Read every value below as a machine-learned estimate of what the stated method would give, not as a calculation or measurement. Some random noise has been added.

For the complex formed by substitutional vanadium on the Zr site and the Ni interstitial in monoclinic ZrO2 (P2_1/c), the ML-estimated HSE pairing energy (positive if bound) for neutral defects is 0.69 eV.
ML-estimated HSE predicts the complex binding energy (neutral pair from neutral constituents, > 0 is attractive) for Ni on Si's site next to interstitial Zn in ZrSiO4 (I41/amd) to be about 6.4 eV.
We report the ML-estimated HSE Eb (positive means attraction) for neutral defects for the complex formed by an iron-for-zinc substitution and a hafnium-for-zinc substitution in zinc-blende ZnSe (F-43m) as about 1.1 eV.
For the (B_i + P_O) complex in α-SnO (P4/nmm), the pairing energy for neutral defects (positive means attraction) expected from ML-estimated HSE is 1.12 eV.
According to ML-estimated HSE, the defect-pair binding energy for the phosphorus-on-Mo substitution and an extra zirconium atom on the monolayer on neighbouring sites in 1L MoTe<sub>2</sub> (remark: all defects neutral) equals 3.82 eV.
For a system consisting of an O-site vacancy neighboring substitutional H on the O site in tetragonal strontium titanate (I4/mcm, No. 140), the ML-estimated HSE binding energy of the complex (neutral defects, > 0 is attractive) is 1.5 eV.
Within ML-estimated HSE, the pair binding energy (neutral defects, positive if bound) for the Sr_La–S_i complex in rhombohedral LaAlO3 (R-3c) comes to 0.8 eV.
The ML-estimated HSE data give the binding energy (positive if they attract) (between neutral defects) for cadmium on the hafnium site adjacent to an oxygen vacancy defect (Cd_Hf–Vac_O) in ordered Hf0.5Zr0.5O2 (No. 7, an ordered alloy) as about 5.7 eV.
The ML-estimated HSE value of the complex binding energy for neutral defects (isolated defects minus complex) for a Bi-for-Y substitution paired with an interstitial Au atom in C-type Y2O3 is about 4.11 eV.
Checked the ML-estimated HSE binding energy (positive if they attract) (between neutral defects) for S on O's site next to interstitial Hf in monoclinic HfO2 (P21/c) and got 0.71 eV.
For a pair made of H at an interstitial site and Nb replacing W in 2H-tungsten diselenide, ML-estimated HSE gives the complex binding energy for neutral defects (energy released on pairing) as 1.6 eV.
The ML-estimated HSE data give the pair dissociation energy (energy needed to split the neutral pair into isolated neutral defects) for a defect pair in 1L WSe<sub>2</sub> with gallium at a site normally held by W next to the gold adatom as 1.36 eV.
